Estimates from a network trained on simulations for real and hypothetical materials.

Calculations on FeCdBaO$_{3}$ [P4/nmm] with ML-r²SCAN+U yield a predicted E$_{g}$ of 0.71 eV.
With ML-r²SCAN+U, we obtain for VAlW$_{2}$O$_{5}$ [Ima2] a predicted E$_{g}$ of 0.86 eV.
Calculations on Pd$_{3}$BiSn$_{6}$Fe$_{6}$Ga$_{2}$Ti$_{6}$ [P4/mmm] with ML-DFT (r2SCAN) yield a predicted E$_{g}$ of 0.00 eV.
Calculations on Rh$_{3}$IrNi$_{4}$Cu$_{6}$ [P2$_{1}$/m] with ML-DFT (r2SCAN) yield a predicted E$_{g}$ of 0.00 eV.